Surrogate-model predictions for materials that may not exist (not simulated directly).

Al1 N4 Na1 Si2 (Pc, No. 7) was studied in ML-r²SCAN+rVV10, where its m_h* equals 1.9 m_0.
Within ML-DFT (r2SCAN), Al1 In8 Pt2 (Immm, No. 71) is found to have a bare plasma frequency ω_pl of 5.4 eV.
Within ML-r²SCAN+rVV10, an Ag(111) coating on YF₃(111) (remark: this method failed a lab check) is found to have a reversible work per unit area to separate the interface into two free surfaces of 0.5 J m-2.
Within ML-DFT (r2SCAN), As1 Cu1 Mn1 Ra4 S4 (P1, No. 1) is found to have a formation energy of -1.7 eV/atom.
Within ML-DFT (r2SCAN), a-Ge₀.₅Hf₀.₃₇Zr₀.₁₃O₂ (remark: a learned potential made the glass) is found to have a low-frequency dielectric constant of 12.
Within an ML model of a dielectric-dependent hybrid with spin–orbit coupling, a NaNbO₃/LaSc₀.₅Ga₀.₅O₃ heterostructure on a (001) KTaO₃ substrate (remark: this method failed a lab check) is found to have a barrier height for holes going from NaNbO₃ to LaGa₀.₅Sc₀.₅O₃ of 0.1 eV.
Within ML-DFT (r2SCAN), Zr4GaAsN2 (P-6m2) is found to have a bulk elastic modulus of 163 GPa.
Within ML-r²SCAN+rVV10, the (20-1) surface of Al2Se5 (C2) is found to have an IP of 5.6 eV.